Estimates, from a fitted model

compound | ML-estimated lattice constant c [angstroms]
SrGe2As2 [P42mc] = 9.86
CuRb3Se2 [R-3c, #167] = 16.60
Sr2CuTe0.06W0.94O6 [I4/m] = 8.14
Ag4RbS3 [P4/mmm, #123] = 8.92
Rh2HfB2 [I4/mmm, #139] = 7.61
Cs1.44Mn3.41Ti4.59O16 [I4/m] = 6.80
CaSi0.6Pt1.4 [P-3m1] = 6.56
MnZrAs2 [P-3m1, #164] = 6.78
CeCu0.1998Au0.9102As2 [P4/nmm, #129] = 11.64
CaFe0.75Ni0.25B0.97O0.94 [P4/nmm, #129] = 9.44
Li2HfB2O6 [R-3m, #166] = 17.82
Ga8Ni4Gd [I4/mmm, #139] = 9.13
Cu2.06Zn1.02Sn0.0456Ge0.5244Si0.41Se4 [I-4, #82] = 10.79
Sr2Cu2.7Ni0.3Cl2O4 [I4/mmm] = 12.75
Sb3Br8 [R-3m, #166] = 20.19
Ba0.01Sr0.99CrSnP3O12 [R-3, #148] = 17.07
Sr2B2Se5 [P41212, #92] = 10.93
CuY5Sb3 [P63/mcm, #193] = 5.50
Ta2SmRbO7 [P4/mmm, #123] = 16.70
RhCaAs [I41md, #109] = 7.17
Ca2AsCl [R-3m, #166] = 22.70
LiCaP [P63/mmc, #194] = 7.47
SnGaGd [P63/mmc, #194] = 9.68
Nd2NbO2 [I4/mmm, #139] = 12.34
ZnSnTm [P-62m] = 6.35
FeEuCaO4 [I4/mmm, #139] = 12.03
Rb2Co2C6S6N6O3 [P63cm] = 10.38
NiSmB [P-62m, #189] = 5.56
PtLa2CaO5 [P4/mbm, #127] = 6.13
Nd2B5F21 [P41212, #92] = 10.15
Hf3Li2OF12 [R-3m, #166] = 20.28
Pt2GdSb [P63/mmc, #194] = 8.43